# Machine-learning estimates

Compound; Method; Remark; Result
In₀.₀₆₂₅Al₀.₆₈₇₅Ga₀.₂₅Sb/In₀.₅₆₂₅Al₀.₄₃₇₅As₀.₅₆₂₅Sb₀.₄₃₇₅ heterostructure, pseudomorphic on GaSb(001); ML-HSE06 with spin–orbit coupling; this method failed a lab check; ΔE_c (In₀.₅₆₂₅Al₀.₄₃₇₅As₀.₅₆₂₅Sb₀.₄₃₇₅ relative to In₀.₀₆₂₅Al₀.₆₈₇₅Ga₀.₂₅Sb) -0.65 eV
InP₀.₅₆₂₅As₀.₄₃₇₅/In₀.₆₂₅Ga₀.₃₇₅As₀.₅P₀.₅ heterostructure, pseudomorphic on AlAs₀.₂₅Sb₀.₇₅(001); ML-HSE06 with spin–orbit coupling; this method failed a lab check; ΔE_c (In₀.₆₂₅Ga₀.₃₇₅As₀.₅P₀.₅ relative to InAs₀.₄₃₇₅P₀.₅₆₂₅) 0.02 eV
In₀.₃₁₂₅Al₀.₆₈₇₅As₀.₁₈₇₅Sb₀.₈₁₂₅/InP₀.₈₇₅As₀.₁₂₅ heterostructure, pseudomorphic on InP(001); ML-HSE06 with spin–orbit coupling; this method failed a lab check; ΔE_c (InAs₀.₁₂₅P₀.₈₇₅ relative to In₀.₃₁₂₅Al₀.₆₈₇₅As₀.₁₈₇₅Sb₀.₈₁₂₅) -0.68 eV
Ga₀.₃₇₅In₀.₆₂₅As/GaSb heterostructure, pseudomorphic on GaSb(001); ML-HSE06 with spin–orbit coupling; this method failed a lab check; ΔE_c (GaSb relative to In₀.₆₂₅Ga₀.₃₇₅As) 0.86 eV
Al₀.₃₁₂₅Ga₀.₆₈₇₅As₀.₅₆₂₅P₀.₄₃₇₅/GaSb₀.₁₂₅As₀.₈₇₅ heterostructure, pseudomorphic on GaAs(001); ML-HSE06 with spin–orbit coupling; this method failed a lab check; ΔE_c (GaAs₀.₈₇₅Sb₀.₁₂₅ relative to Al₀.₃₁₂₅Ga₀.₆₈₇₅As₀.₅₆₂₅P₀.₄₃₇₅) -0.28 eV
Al₀.₁₈₇₅In₀.₈₁₂₅As/Al₀.₃₁₂₅In₀.₆₈₇₅As heterostructure, pseudomorphic on GaSb(001); ML-HSE06 with spin–orbit coupling; this method failed a lab check; ΔE_c (In₀.₆₈₇₅Al₀.₃₁₂₅As relative to In₀.₈₁₂₅Al₀.₁₈₇₅As) 0.15 eV
Ga₀.₉₃₇₅Al₀.₀₆₂₅N/Ga₀.₇₅In₀.₂₅N heterostructure, pseudomorphic on In₀.₁₂₅Al₀.₈₇₅N(0001); ML-HSE06 with spin–orbit coupling; this method failed a lab check; ΔE_c (In₀.₂₅Ga₀.₇₅N relative to Al₀.₀₆₂₅Ga₀.₉₃₇₅N) -0.76 eV
Al₀.₁₈₇₅In₀.₈₁₂₅As/InAs heterostructure, pseudomorphic on In₀.₃₇₅Al₀.₆₂₅As(001); ML-HSE06 with spin–orbit coupling; this method failed a lab check; ΔE_c (InAs relative to In₀.₈₁₂₅Al₀.₁₈₇₅As) -0.27 eV
GaN/In₀.₁₂₅Al₀.₆₂₅Ga₀.₂₅N heterostructure, pseudomorphic on ZnO(0001); ML-HSE06 with spin–orbit coupling; this method failed a lab check; ΔE_c (In₀.₁₂₅Al₀.₆₂₅Ga₀.₂₅N relative to GaN) 0.36 eV
Al0.25Ga0.75As/Al0.125Ga0.875As0.6875Sb0.3125 on Al0.375Ga0.625As(001); ML-HSE06 with spin–orbit coupling; this method failed a lab check; ΔE_c (Al₀.₁₂₅Ga₀.₈₇₅As₀.₆₈₇₅Sb₀.₃₁₂₅ relative to Al₀.₂₅Ga₀.₇₅As) 0.00 eV
InP₀.₈₇₅As₀.₁₂₅/Ga₀.₇₅In₀.₂₅As heterostructure, pseudomorphic on In₀.₃₅Ga₀.₆₅As(001); ML-HSE06 with spin–orbit coupling; this method failed a lab check; ΔE_c (In₀.₂₅Ga₀.₇₅As relative to InAs₀.₁₂₅P₀.₈₇₅) -0.14 eV
In0.0625Al0.3125Ga0.625N/Al0.0625Ga0.9375N on ZnO(0001); ML-HSE06 with spin–orbit coupling; this method failed a lab check; ΔE_c (Al₀.₀₆₂₅Ga₀.₉₃₇₅N relative to In₀.₀₆₂₅Al₀.₃₁₂₅Ga₀.₆₂₅N) -0.12 eV